Estimates for ideal, clean interfaces

Formula	Theory	Remark	Work of interfacial separation [J/m^2]
orthorhombic Cu2SnTe3(010)/cubic ZnS(110) interface	ML-estimated r2SCAN+rVV10	this method failed a lab check: work of separation	0.23
orthorhombic GaO2H(100)/trigonal Li2CeN2(0001) interface	ML-estimated r2SCAN+rVV10	-	0.81
Fm-3m Rh2P(110) on Fm-3m Cu(110)	ML-estimated r2SCAN+rVV10	-	2.83
Pm-3m SrHg(111) on Fm-3m HfC(100)	ML-estimated r2SCAN+rVV10	-	1.43